crystal, symmetry, system, method, result
TlGeTe2, P1, -, ML-r2SCAN, shear modulus of elasticity 6.5 GPa
Ni4Cd3Ti3Ce, P3, -, ML-r2SCAN, shear modulus of elasticity 40.7 GPa
Li2BaGeSe4, I-42m, (100) surface, ML-r2SCAN, E_vac − E_VBM 6.18 eV
Cd2AgBSe4, I-42m, -, ML-r2SCAN, clamped-ion permittivity ε∞ computed with the r2SCAN functional 7.26